Machine-learning estimates, not calculations

corundum (alumina), Sr_{Al}–Ag_{Al}; surrogate HSE06; binding energy of the complex (Ag_{Al}^2- + Sr_{Al}^1- → (Ag_{Al}–Sr_{Al})^3-, isolated defects minus complex) -0.54 eV
monoclinic HfO2 (P21/c), Na on Hf's site next to Sr on Hf's site; ML-HSE06; binding energy of the complex (neutral pair from neutral constituents, isolated defects minus complex) 1.51 eV